{"formula": "In2CdSiAs4", "sg": "I-42m", "xc": "ML-HSE06", "estimated band-gap energy [eV]": 1.0}